Ag6PbBr8 [Fm-3m] / ML-r²SCAN+rVV10 / ΔEf: -0.54 eV per atom
ScMo2(1 0 0) slab [Cmcm] / ML-LDA / electron work function: 3.94 eV
YbGa6SeO7 [Cmmm], (310) surface / ML-r2SCAN / E_surf: 0.67 J/m^2
Al2O3-La2O3-HfO2-ZrO2 glass (25.9 mol% Al2O3, 22.2 mol% La2O3 and 17.8 mol% ZrO2, balance HfO2) / ML-r2SCAN (remark: a learned potential made the glass) / ε(0): 18.1
V2Ni9Ge [P4/mmm], (110) surface / ML-PBEsol / E_surf: 2.53 J/m^2
Rh(111) on B-terminated TaB2(0001) / ML-r²SCAN+rVV10 (remark: this method failed a lab check) / W_sep: 4.50 J/m^2
La2CoAgC [P4/mmm], (111) surface / ML-PBEsol / E_surf: 1.20 J/m^2
Au3Sn5Sb [P2/m] / ML-r2SCAN / predicted energy band gap: 0.00 eV
Au(001) on TiO2-terminated BaTiO3(001) / ML-r²SCAN+rVV10 with HSE06 band edges / n-type Schottky barrier: 0.38 eV
Si5O(PO4)6 [R-3], manganese at the silicon position (Mn_Si) / ML-r²SCAN with HSE06 band edges (remark: further charges may be stable) / E(+1/0) - E_VBM: 1.13 eV
Ru3B(10-10) slab [P-31m] / ML-LDA / electron work function: 5.02 eV
LaSnTe3 [P-31m], at 300 K / ML-r²SCAN+rVV10 / lattice thermal conductivity without isotope scattering: 1.33 W/m·K